Values estimated by a neural network for materials that may not exist (not calculations)

At the ML-r2SCAN with HSE06 band edges level, WB2 on a F-terminated diamond (001) substrate (remark: this method failed a lab check) shows a Schottky barrier height for electrons of 1.62 eV.

At the ML-r2SCAN with HSE06 band edges level, CoGa on Ge(001) (remark: this method failed a lab check) shows a Schottky barrier height for electrons of 0.57 eV.

According to ML-r2SCAN with HSE06 band edges, Y2C on a CdS (0001) substrate (remark: this method failed a lab check) has a Schottky barrier height for electrons of -0.30 eV.

According to ML-r2SCAN with HSE06 band edges, Co on an AlN (000-1) substrate (remark: this method failed a lab check) has a Schottky barrier height for electrons of 3.04 eV.

At the ML-r2SCAN with HSE06 band edges level, ZrPd3 on a 6H-SiC (000-1) substrate (remark: this method failed a lab check) shows a Schottky barrier height for electrons of 1.02 eV.

According to ML-r2SCAN with HSE06 band edges, Ti2Cu3 on a Ge (111) substrate (remark: this method failed a lab check) has a Schottky barrier height for electrons of 0.48 eV.

According to ML-r2SCAN with HSE06 band edges, ZrAs on a SiGe (110) substrate (remark: this method failed a lab check) has a Schottky barrier height for electrons of 0.57 eV.

According to ML-r2SCAN with HSE06 band edges, CrSi on Si(001), with segregated Hf (remark: this method failed a lab check) has a Schottky barrier height for electrons of 0.47 eV.

According to ML-r2SCAN with HSE06 band edges, Er2Pt on a GaN (000-1) substrate (remark: this method failed a lab check; 4f levels left out) has a Schottky barrier height for electrons of 0.43 eV.

At the ML-r2SCAN with HSE06 band edges level, HfNi2Ga on GaN(10-10) (remark: this method failed a lab check) shows a Schottky barrier height for electrons of 0.79 eV.

According to ML-r2SCAN with HSE06 band edges, LaH2 on an α-Ga2O3 (0001) substrate (remark: this method failed a lab check) has a Schottky barrier height for electrons of 0.06 eV.

According to ML-r2SCAN with HSE06 band edges, SrSi on a Ga2AsSb (110) substrate (remark: this method failed a lab check) has a Schottky barrier height for electrons of 0.04 eV.

At the ML-r2SCAN with HSE06 band edges level, TiZn3 on β-Ga2O3(001) (remark: this method failed a lab check) shows a Schottky barrier height for electrons of 0.02 eV.

According to ML-r2SCAN with HSE06 band edges, Pt3In on c-BN(110) (remark: this method failed a lab check) has a Schottky barrier height for electrons of 2.76 eV.

At the ML-r2SCAN with HSE06 band edges level, HfN on a ZnSe (110) substrate (remark: this method failed a lab check) shows a Schottky barrier height for electrons of 0.75 eV.

At the ML-r2SCAN with HSE06 band edges level, TiNi on an AlGaN2 (000-1) substrate (remark: this method failed a lab check) shows a Schottky barrier height for electrons of 1.33 eV.

At the ML-r2SCAN with HSE06 band edges level, Mo2N on ZnO(10-10) (remark: this method failed a lab check) shows a Schottky barrier height for electrons of 0.01 eV.

At the ML-r2SCAN with HSE06 band edges level, Zr3Cu4Si2 on a c-BN (001) substrate (remark: this method failed a lab check) shows a Schottky barrier height for electrons of 3.17 eV.

At the ML-r2SCAN with HSE06 band edges level, W5Si3 on a 4H-SiC (0001) substrate (remark: this method failed a lab check) shows a Schottky barrier height for electrons of 1.42 eV.

At the ML-r2SCAN with HSE06 band edges level, TiSi on ZnO(0001) (remark: this method failed a lab check) shows a Schottky barrier height for electrons of -0.80 eV.

According to ML-r2SCAN with HSE06 band edges, ZrNi on a CdS (000-1) substrate (remark: this method failed a lab check) has a Schottky barrier height for electrons of 0.29 eV.

At the ML-r2SCAN with HSE06 band edges level, Cr3Si on AlGaN2(10-10) (remark: this method failed a lab check) shows a Schottky barrier height for electrons of 1.72 eV.

At the ML-r2SCAN with HSE06 band edges level, Zr3Ga2 on InGaAs2(110) (remark: this method failed a lab check) shows a Schottky barrier height for electrons of -0.16 eV.

At the ML-r2SCAN with HSE06 band edges level, EuSi2 on a Si (110) substrate, with segregated Er (remark: this method failed a lab check; 4f levels left out) shows a Schottky barrier height for electrons of 0.45 eV.